Estimates for ideal, clean interfaces

ML-r2SCAN+rVV10 predicts that β′-TaRu(101)/orthorhombic W2C(010) has a work of separation W_sep of 5 J m-2.

ML-r2SCAN+rVV10 gives cubic YZn(100)/C15 YNi2(111) a work of separation W_sep of 3.1 J m-2.